Estimates, from a fitted model

For each compound: ML-estimated C11 [GPa]; ML-estimated linear thermal expansion coefficient [ppm/K]
YbGa3, 120 18.6
Mo3Sb6.13Te0.87, 180 10.8
Mo3Sb5.26Te1.74, 180 10.5
Mg0.97Cu0.03F2, 150 11.0
CeRe4Sb12, 170 9.7
Nd(AlRh)2, 170 10.2
Mn23Pd54Sb23, 130 15.8
Rb2NaBiI6, 24 34.8